* Ga2GeO5 [P6/m], at 300 K: ML-r2SCAN meta-GGA heat-capacity-weighted anharmonic linewidth (% of frequency) 2.30
* Cu2CdSnTe2S2 [C2], at 300 K: ML-r²SCAN+rVV10 heat-capacity-weighted anharmonic linewidth (% of frequency) 2.47
* magnesium aluminum indium oxide MgAl9InO16 [R-3c], at 300 K: ML-r2SCAN meta-GGA heat-capacity-weighted anharmonic linewidth (% of frequency) 0.89
* lanthanum niobium zirconium oxide LaNbZrO6 [P-31c], at 300 K: ML-r²SCAN+U heat-capacity-weighted anharmonic linewidth (% of frequency) 3.62
* calcium tin oxide CaSn2O5 [P-1], at 300 K: ML-r2SCAN meta-GGA heat-capacity-weighted anharmonic linewidth (% of frequency) 3.11
* ThCaAsN [P4/nmm], at 300 K: ML-r2SCAN meta-GGA heat-capacity-weighted anharmonic linewidth (% of frequency) 1.65
* rubidium titanium oxide Rb2Ti6O13 [C2/m], at 300 K: ML-r2SCAN meta-GGA heat-capacity-weighted anharmonic linewidth (% of frequency) 2.71
* CuNbSbO6 [P-31c], at 300 K: ML-r2SCAN meta-GGA heat-capacity-weighted anharmonic linewidth (% of frequency) 3.23
* platinum cadmium hydride PtCdH6 [P-1], at 300 K: ML-r2SCAN meta-GGA heat-capacity-weighted anharmonic linewidth (% of frequency) 6.64
* TlHoSe2 [R-3m], at 300 K: ML-r²SCAN+rVV10 heat-capacity-weighted anharmonic linewidth (% of frequency) 3.06
* strontium zinc oxide SrZn7O8 [P3m1], at 300 K: ML-r2SCAN meta-GGA heat-capacity-weighted anharmonic linewidth (% of frequency) 1.57
* LiAl3GaTe11As3 [P6_3/mmc], at 300 K: ML-r²SCAN+rVV10 heat-capacity-weighted anharmonic linewidth (% of frequency) 4.70
* Ce4N2Se3 [Pnma], at 300 K: ML-r2SCAN meta-GGA heat-capacity-weighted anharmonic linewidth (% of frequency) 1.87
* BaCu2SiTeS3 [P1], at 300 K: ML-r²SCAN+rVV10 heat-capacity-weighted anharmonic linewidth (% of frequency) 5.76
* barium zirconium niobium oxide Ba7Zr2Nb4O21 [R-3m], at 300 K: ML-r2SCAN meta-GGA heat-capacity-weighted anharmonic linewidth (% of frequency) 2.78
* barium tin oxide Ba2SnO4 [Pnma], at 300 K: ML-r2SCAN meta-GGA heat-capacity-weighted anharmonic linewidth (% of frequency) 5.16
* Li2ScIO6 [R3], at 300 K: ML-r2SCAN meta-GGA heat-capacity-weighted anharmonic linewidth (% of frequency) 2.69
* LaBi2O4F [P-1], at 300 K: ML-r2SCAN meta-GGA heat-capacity-weighted anharmonic linewidth (% of frequency) 5.54
* MnGa2O4 [Fd-3m], at 300 K: ML-r2SCAN meta-GGA heat-capacity-weighted anharmonic linewidth (% of frequency) 1.58
* BRuO4 [P21/c], at 300 K: ML-r²SCAN+U heat-capacity-weighted anharmonic linewidth (% of frequency) 0.86
* copper scandium selenide CuScSe2 [Pnma], at 300 K: ML-r²SCAN+rVV10 heat-capacity-weighted anharmonic linewidth (% of frequency) 4.31
* LaGa2O4F [Pbca], at 300 K: ML-r2SCAN meta-GGA heat-capacity-weighted anharmonic linewidth (% of frequency) 3.61
* lanthanum molybdenum oxide La3MoO7 [P2_12_12_1], at 300 K: ML-r²SCAN+U heat-capacity-weighted anharmonic linewidth (% of frequency) 4.08
* CaAl2Te2S2 [R-3m], at 300 K: ML-r2SCAN meta-GGA heat-capacity-weighted anharmonic linewidth (% of frequency) 1.23